Surrogate-model predictions

hexagonal Nb5N6(10-10)/tetragonal HfO2(001) junction; ML-r2SCAN+rVV10 (remark: this method failed a lab check: work of separation); work of separation (WoS): 2.66 J m-2
tetragonal Tb2O2Te(103)/rhombohedral Bi2GeTe4(0001) junction; ML-r2SCAN+rVV10; work of separation (WoS): 0.38 J m-2
cubic LaPt2(110)/cubic TiIr3(100) junction; ML-r2SCAN+rVV10; work of separation (WoS): 3.7 J m-2
Pd(001)/PdCoO2(01−11) interface; ML-r2SCAN+rVV10 (remark: this method has passed no lab check, and failed one on pairs that react); interfacial cleavage energy: 2.11 J m-2
tetragonal TiAl(001)/sodalite-type Ca4Al6O13(100) junction; ML-r2SCAN+rVV10 (remark: this method failed a lab check: work of separation); work of separation (WoS): 2.01 J m-2
cubic InP(110)/cubic Rb2Te(110) junction; ML-r2SCAN+rVV10; work of separation (WoS): 0.52 J m-2
Ir(001)/SrF2(110) interface; ML-r2SCAN+rVV10 (remark: this method failed a lab check: a work of adhesion's change between two substrates); interfacial cleavage energy: 0.58 J m-2
cubic V3Si(100)/ε-Cu15Si4(100) junction; ML-r2SCAN+rVV10; work of separation (WoS): 3.87 J m-2
SiO2(001) (P4_12_12)/cubic RbCl(100) junction; ML-r2SCAN+rVV10; work of separation (WoS): 0.66 J m-2
antifluorite Rh2P(111)/tetragonal Sn(101) junction; ML-r2SCAN+rVV10; work of separation (WoS): 2.25 J m-2
B20 PdGa(110)/sillenite Bi12GeO20(110) junction; ML-r2SCAN+rVV10 (remark: this method failed a lab check: work of separation); work of separation (WoS): 1.14 J m-2
bcc Li(110)/hexagonal VB2(10-12) junction; ML-r2SCAN+rVV10; work of separation (WoS): 2.76 J m-2
cubic MgPd(111)/antiperovskite K3OI(100) junction; ML-r2SCAN+rVV10 (remark: this method failed a lab check: work of separation); work of separation (WoS): 1.27 J m-2
tetragonal W2B(101)/orthorhombic PdGe(101) junction; ML-r2SCAN+rVV10; work of separation (WoS): 3.62 J m-2
P63/mmc Cr2AlC(0001) on Immm RbO(001); ML-r2SCAN+rVV10 (remark: this method failed a lab check: work of separation); work of separation (WoS): 0.63 J m-2
hexagonal WC(10-11)/hexagonal LaCu2(10-11) junction; ML-r2SCAN+rVV10; work of separation (WoS): 3.07 J m-2